Machine-learning estimates for known or invented materials (not simulated directly).

Compound  Space group  Case  Method  Ionization potential [eV]
orthorhombic bismuth oxyselenide  Pnnm  (010) facet, from the bulk band edges  ML-DFT (r2SCAN)  5.6
NaGe3P3  Pmc21  (100) surface, from the bulk band edges  ML-hybrid DFT (HSE06)  4.7
triclinic C21H17ClFN3O2  P1  (01-3) facet, from the bulk band edges  ML-hybrid DFT (HSE06)  6.2
SrGa2Te4  P21/c  (120) surface, from the bulk band edges  ML-DFT (r2SCAN)  5.2